Estimates from a network trained on simulations for known or invented materials

[ML-r2SCAN+rVV10] amorphous Hf₀.₅₈Y₀.₄₂O₁.₇₉ (remark: a learned potential made the glass): per-atom formation energy = -3.8 eV per atom
[ML-r2SCAN+rVV10] amorphous Sn₀.₄₈In₀.₂₅Si₀.₁₄Ga₀.₁₃O₁.₈₁ (remark: a learned potential made the glass): per-atom formation energy = -1.9 eV per atom
[ML-r2SCAN+rVV10] amorphous Ta51Si49 oxynitride with 22% N (remark: a learned potential made the glass): per-atom formation energy = -2.5 eV per atom
[ML-DFT (r2SCAN)] Mo₁₃Nb₃₆W₅₁ glass (remark: a learned potential made the glass): per-atom formation energy = 0.3 eV per atom
[ML-DFT (r2SCAN)] amorphous B₂₄C₃₃Cu₃₇P₆ (remark: a learned potential made the glass): per-atom formation energy = 0.3 eV per atom
[ML-r2SCAN+rVV10] amorphous C₉H₈O₁₁Si₇₂ (density 2.651 g/cm³) (remark: a learned potential made the glass): per-atom formation energy = -0.2 eV per atom
[ML-r2SCAN+rVV10] amorphous As₄₅Pb₁₀Se₄₅ (remark: a learned potential made the glass): per-atom formation energy = -0.1 eV per atom
[ML-r2SCAN+rVV10] amorphous Si₀.₇₅H₀.₁₄N₀.₁₁ (density 2.337 g/cm³) (remark: a learned potential made the glass): per-atom formation energy = 0.0 eV per atom
[ML-r2SCAN+rVV10] amorphous In63Sn23W14 oxide (remark: a learned potential made the glass): per-atom formation energy = -1.9 eV per atom
[ML-r2SCAN+rVV10] amorphous Si₀.₆₅La₀.₁₇Ti₀.₁₂Al₀.₀₆O₁.₈₈₅ (remark: a learned potential made the glass): per-atom formation energy = -3.2 eV per atom
[ML-r2SCAN+rVV10] amorphous C₀.₄₄Si₀.₃₆H₀.₂ (density 2.293 g/cm³) (remark: a learned potential made the glass): per-atom formation energy = 0.1 eV per atom
[ML-r2SCAN+rVV10] amorphous Si₀.₅₇Ba₀.₃₃Al₀.₁OxNy (N/(N+O) = 0.14) (remark: a learned potential made the glass): per-atom formation energy = -2.9 eV per atom
[ML-r2SCAN+rVV10] amorphous Sn₀.₈₆Ga₀.₀₈Ge₀.₀₃Y₀.₀₃O₁.₉₄₅ (remark: a learned potential made the glass): per-atom formation energy = -1.8 eV per atom
[ML-r2SCAN+rVV10] amorphous Zr₀.₇In₀.₃OxNy (N/(N+O) = 0.5) (remark: a learned potential made the glass): per-atom formation energy = -2.2 eV per atom
[ML-DFT (r2SCAN)] B₁₉Fe₅₈Ga₂₃ glass (remark: a learned potential made the glass): per-atom formation energy = 0.0 eV per atom
[ML-r2SCAN+rVV10] amorphous Hf63La25Ta12 oxide (remark: a learned potential made the glass): per-atom formation energy = -3.7 eV per atom
[ML-r2SCAN+rVV10] amorphous B71Cu29 oxynitride with 52% N (remark: a learned potential made the glass): per-atom formation energy = -1.4 eV per atom
[ML-r2SCAN+rVV10] amorphous Mg42Hf39W19 oxide (remark: a learned potential made the glass): per-atom formation energy = -3.1 eV per atom
[ML-r2SCAN+rVV10] amorphous Zn50As34Al16 oxide (remark: a learned potential made the glass): per-atom formation energy = -1.9 eV per atom
[ML-r2SCAN+rVV10] amorphous Hf₀.₆Si₀.₂₄Mg₀.₁₁Ti₀.₀₅O₁.₈₉ (remark: a learned potential made the glass): per-atom formation energy = -3.4 eV per atom
[ML-r2SCAN+rVV10] amorphous Nb₂₇S₇₃ (remark: a learned potential made the glass): per-atom formation energy = -0.7 eV per atom
[ML-r2SCAN+rVV10] amorphous H₈Nb₇₈Sb₁₄ (remark: a learned potential made the glass): per-atom formation energy = -0.1 eV per atom
[ML-r2SCAN+rVV10] amorphous Si₀.₇₇Al₀.₁₉Na₀.₀₄O₁.₈₄₅ (remark: a learned potential made the glass): per-atom formation energy = -3.0 eV per atom
[ML-r2SCAN+rVV10] amorphous Hf₀.₈₆Al₀.₀₉Ti₀.₀₅O₁.₉₅₅ (remark: a learned potential made the glass): per-atom formation energy = -3.7 eV per atom